the lanthanum uranium selenide La2USe5 in Pnma was studied in ML-r2SCAN+rVV10, where its largest sphere-integrated spin magnetic moment equals 1.95 Bohr magnetons. Within ML-DFT-r2SCAN, Mg6Ga3P3Au8 in R-3m is found to have an E_coh with spin-orbit coupling of 3.30 eV per atom.